Approximate values: calculated results with some random noise added.

At the approximate r2SCAN level, the E(d = 3.23 Å) − E(nearest pair) for q = +2 (lowest found) for the O–Sn complex (O_N–Sn_Ga) in wurtzite gallium nitride (No. 186) is about -0.32 eV.
The short answer is that the approximate HSE06 pair binding energy (neutral pair from neutral constituents, positive if bound) for the Zr–vacancy complex (Zr_In–V_O) in bixbyite indium(III) oxide is about -0.41 eV.
If you need the CBO (HfSe3 relative to phosphorene) for monolayer HfSe3 stacked on monolayer phosphorene, approximate r2SCAN+rVV10 with HSE06 band edges gives -0.84 eV.
Next is C_i migration in cubic Ge (germanium) (No. 227, diamond-cubic, charge state 0, unpaired electrons: 2), where approximate r2SCAN puts the migration barrier for 3D percolation at about 0.28 eV.
In the approximate HSE06 description of the Ca–Ge complex (Ca_Al–Ge_Al) in sapphire (aluminum oxide), the metastable trap depth Ec − Et (0/-1) is about 1.88 eV.
According to approximate r2SCAN, the trap level Et − Ev (+1/0) for the Al–Be complex (Al_Ga–Be_Ga) in monoclinic gallium(III) oxide equals 0.04 eV.
The pair binding energy (neutral pair from neutral constituents, positive if bound) that approximate HSE06 assigns to the Be–Te complex (Be_Ga–Te_Sb) in zinc-blende gallium antimonide is about 0.8 eV.
Density functional theory with approximate r2SCAN with HSE06 band edges puts the n-type Schottky barrier height for the Zr5Ge3/InGaP2(001) interface (remark: this method failed its lab check) at 0.86 eV.
Based on approximate HSE06, the pair binding energy (EF at the VBM, positive if bound) for the In–P complex (In_Cd–P_Te) in cubic cadmium telluride (remark: the host may rearrange around P_Te(+1)) is estimated at about 0.3 eV.
Result for monolayer phosphorene stacked on monolayer MoSeS (remark: this method failed a lab check: barrier for holes), approximate r2SCAN+rVV10 with HSE06 band edges level, VBO (MoSeS relative to phosphorene): -0.7 eV.
Property: p-type Schottky barrier height; system: the ScGa3/AlSb(001) interface (remark: this method failed its lab check); approximate r2SCAN with HSE06 band edges value: 0.73 eV.
Modelling the Si0.5Ge0.5/Si(111) heterojunction with Pb on an interfacial Ge or Si site (sheet concentration of 1.95×10¹⁴ atoms/cm²) (remark: the alloy is an ordered stand-in) with approximate r2SCAN, one finds that the substitutional dopant energy in the sixth silicon atomic layer from the interface, referenced to the primary interface site is about 0.06 eV.
With exchange and correlation described by approximate HSE06, the pair binding energy (neutral pair from neutral constituents, positive if bound) for La on Sr's site next to interstitial H in tetragonal SrTiO3 (I4/mcm) (remark: sensitive to the host's soft mode; the perfect host can distort, which the reference lacks) is -0.42 eV.
Evaluating the pair binding energy (neutral pair from neutral constituents, positive if bound) for Si on In's site next to interstitial F in bixbyite In2O3 (Ia-3) (remark: Si_In–F_i(0) is lower with its parts further apart; Si_In–F_i can rearrange into a lower defect; F_i can rearrange into a lower defect) with approximate HSE06 gives about 2.2 eV.
